# A fitted model's guesses for known or invented materials (not first-principles results)

Q: What does ML-r2SCAN meta-GGA give for Bi4Ru3O12 (#15)?
A: The electron effective mass is 2.7 m_0.

Q: What does ML-r2SCAN+rVV10 give for CaCd2ZnS4 (#7)?
A: The electron effective mass is 0.25 m_0.